Machine-learning estimates, not calculations

Compound  Theory  Remark  Result
cubic V$_3$Ge (100) deposited on tetragonal tin (101)  surrogate r2SCAN+rVV10  -  separation work 2.7 J m⁻²
Pt(001) on Ta3N5(011) (pseudobrookite structure)  surrogate r2SCAN+rVV10  this method failed its lab check  ideal work of separation (W$_{sep}$) 2.3 J m⁻²
cubic trichromium silicide (110) deposited on cubic indium antimonide (110)  surrogate r2SCAN+rVV10  this method failed a lab check: work of separation  separation work 3.3 J m⁻²
cubic Cu$_3$Au (111) deposited on trigonal titanium diselenide (0001)  surrogate r2SCAN+rVV10  -  separation work 1.1 J m⁻²
monoclinic HgCdO$_2$ (11$\bar{1}$) deposited on tetragonal copper aluminum diselenide (110)  surrogate r2SCAN+rVV10  -  separation work 1.2 J m⁻²
cubic palladium diarsenide (110) deposited on cubic cobalt chromite (110)  surrogate r2SCAN+rVV10  this method failed a lab check: work of separation  separation work 1.4 J m⁻²
orthorhombic vanadium monoboride (010) deposited on cubic TaRuSb (100)  surrogate r2SCAN+rVV10  this method failed a lab check: work of separation  separation work 3.5 J m⁻²
Im-3m W(111) on I4/m Hf5Te4(100)  surrogate r2SCAN+rVV10  -  separation work 2.8 J m⁻²
P63/mmc InSe(0001) on Pnma SrY2O4(001)  surrogate r2SCAN+rVV10  -  separation work 0.4 J m⁻²
tetragonal Ti$_5$Si$_4$ (001) deposited on orthorhombic KAs (001)  surrogate r2SCAN+rVV10  this method failed a lab check: work of separation  separation work 1.1 J m⁻²
interface between chromium (110) and hafnium germanate (001) (scheelite type)  surrogate r2SCAN+rVV10  this method failed a lab check: a work of adhesion's change between two substrates  ideal work of separation (W$_{sep}$) 2.5 J m⁻²
cubic YNi$_2$ (111) deposited on cubic LiTl (111)  surrogate r2SCAN+rVV10  -  separation work 2.4 J m⁻²
interface between cobalt (0001) and yttrium orthoaluminate (100) (orthorhombic perovskite type)  surrogate r2SCAN+rVV10  this method failed a lab check: a work of adhesion's change between two substrates  ideal work of separation (W$_{sep}$) 1.4 J m⁻²
hexagonal Ti$_2$AlN (0001) deposited on orthorhombic nickel germanide (101)  surrogate r2SCAN+rVV10  -  separation work 4.5 J m⁻²
rhombohedral molybdenum disulfide (0001) deposited on cubic gallium antimonide (111)B  surrogate r2SCAN+rVV10  -  separation work 0.2 J m⁻²
interface between rhodium (001) and Ru-terminated ruthenium monosilicide (111) (caesium chloride type)  surrogate r2SCAN+rVV10  this method has passed no lab check, and failed one on pairs that react  ideal work of separation (W$_{sep}$) 4.1 J m⁻²